Estimates, from a fitted model

# ML-estimated heat of formation [eV/atom]
Cs3As2F9 | -2.6
EuBi | -1.1
InCo | -0.03
Mn3Ga4 | -0.20
Mn5N2 [C2/c, no. 15] | -0.34
Sn3O | -0.61
Ba5Ge8O21 [C2/c, no. 15] | -2.4
Sr3Cu3P4O16 | -2.5